These calculated values have been blurred a little, so none is exact

We ran approximate HSE on a B substitutional on C complexed with a B substitutional on C in zincblende SiC and found that its pair binding energy for E_F at the VBM (positive = bound) is 1.18 eV. We ran approximate HSE on Ge on Al's site next to Si on Al's site in alpha-Al2O3 (R-3c) and found that its pair binding energy for neutral pair from neutral constituents (positive = bound) is 2.87 eV. We ran approximate r²SCAN on Sbᵢ diffusion in zincblende BN (F4̄3m) (singly negative) and found that its migration barrier in all three dimensions is 5.52 eV. When a vacancy of O next to a vacancy of O in monoclinic HfO2 (P21/c) is calculated with approximate HSE (remark: at or just beyond a band edge in HSE06), the (3-/4-) defect level above the top of the valence band is 6.02 eV. We ran approximate HSE on a substitutional Ga impurity complexed with a substitutional Te impurity in Si and found that its pair binding energy for neutral pair from neutral constituents (positive = bound) is 1.76 eV. When a C substitutional on O complexed with a Ta substitutional on Zr in monoclinic ZrO₂ (P2₁/c) is calculated with approximate HSE (remark: at or just beyond a band edge in HSE06), the (-/2-) defect level below the bottom of the conduction band is -0.37 eV. We ran approximate HSE on a Fe substitutional on Ga complexed with a Sc substitutional on Ga in GaN and found that its (+/0) defect level above the top of the valence band is -0.53 eV. When an Al substitutional on Si complexed with a N substitutional on O in zircon-type ZrSiO₄ is calculated with approximate HSE (remark: Al_Si–N_O(+6) has rearranged away from the named sites; Al_Si–N_O(+6) may not be converged; Al_Si–N_O(+4) has rearranged away from the named sites), the (6+/4+) defect level above the top of the valence band is 1.04 eV. When Bᵢ diffusion in bixbyite Sc₂O₃ (Ia3̄) (triply positive) is calculated with approximate HSE, the migration barrier in all three dimensions is 2.62 eV. When Ruᵢ diffusion in wurtzite BeO (P6₃mc) (doubly positive) is calculated with approximate r²SCAN, the migration barrier in all three dimensions is 3.18 eV. When an oxygen–zirconium divacancy in ordered Hf₀.₅Zr₀.₅O₂ (Pc) (ordered alloy) is calculated with approximate HSE (remark: the host may rearrange around v_O–v_Zr(0)), the (0/2-) defect level above the top of the valence band is 1.63 eV. When B on C's site next to interstitial C in C (Fd-3m) is calculated with approximate HSE, the pair binding energy for E_F at midgap (positive = bound) is 0.11 eV. We ran approximate HSE on Taᵢ diffusion in β-Si₃N₄ (P6₃/m) (doubly positive, unpaired electrons: 3) and found that its migration energy along [0 0 1] is 1.73 eV. We ran approximate HSE on a N substitutional on Se complexed with a W vacancy in 2H-WSe₂ and found that its (2-/3-) defect level above the top of the valence band is 1.04 eV. We ran approximate HSE on a B substitutional on Si complexed with a Mg substitutional on Si in α-quartz SiO₂ (P3₂21) (remark: the host may rearrange around B_Si–Mg_Si(+2)) and found that its (2+/0) defect level above the top of the valence band is 0.37 eV. We ran approximate r²SCAN on Hfᵢ diffusion in MgO (doubly positive, unpaired electrons: 2) (remark: If the spin changes on the way, to 0 unpaired electrons, the barrier in r2SCAN could be as low as 0.82 eV; If the spin changes on the way, to 0 unpaired electrons, the barrier in HSE06 could be as low as 0.78 eV) and found that its migration barrier in all three dimensions is 1.55 eV.